Estimates, from a fitted model

For each compound: ML-estimated band gap E_g [electronvolts]; ML-estimated energy of formation [eV/at.]; ML-estimated bulk modulus [GPa]; ML-estimated average atomic volume [Å³]; ML-estimated point of fusion [kelvin]
Na$_2$PbS$_4$Ge, 2.38 -0.9 34 24 1053
Ga$_{1.2}$In$_{0.8}$O$_3$, 3.63 -2.1 190 11.3 2034
TaCd3In6FeO16, 2.87 -1.9 170 12.6 1728
orthorhombic Ba$_3$La$_2$(PS$_4$)$_4$ (Pbcn, #60), 3.56 -1.4 34 25 1306
SmMo$_{0.7}$S$_{0.3}$O$_4$Cl, 3.23 -2.6 63 16.5 1340
CsBr$_{0.98}$Cl$_{0.02}$O$_4$, 4.88 -0.50 15 20 543
RbGdTe$_{0.8}$W$_{1.2}$O$_6$, 2.67 -2.5 58 17.0 1373
K$_2$Ge$_{0.9}$Pb$_{0.1}$Br$_6$, 2.40 -1.3 14 32 721
YbMo$_{0.1}$W$_{0.9}$N$_3$, 1.91 -1.0 160 12.9 1991
TiCo$_{0.3}$Ni$_{0.7}$O$_3$, 2.27 -2.5 180 10.2 1776
Na$_{1.5}$K$_{0.5}$CoTe$_2$, 1.33 -0.71 20 29 933
Nb2Te2O9, 3.26 -2.1 55 14.3 1231
BaGa$_2$O$_4$, 4.99 -2.6 80 15.5 1849
Si$_{13}$H$_8$O, 1.73 -0.07 28 16.2 693
Sn$_{0.1}$Ca$_{0.9}$S, 3.48 -2.2 63 23 2065
I41/amd Lu0.95Eu0.05VO4, 3.79 -3.1 140 13.0 2026